Surrogate-model predictions

Q: What does surrogate HSE give for a hafnium–calcium defect pair (Hf_{Al}–Ca_{Al}) in alpha-Al₂O₃ (remark: shallow levels aren't counted)?
A: The transition level ε(0/+) measured down from the CBM is 7.44 eV.

Q: What does ML-estimated HSE give for a vacancy–phosphorus defect pair (Vac_{Ga}–P_{Ga}) in wurtzite GaN (remark: shallow levels aren't counted)?
A: The transition level ε(0/+) measured down from the CBM is 2.04 eV.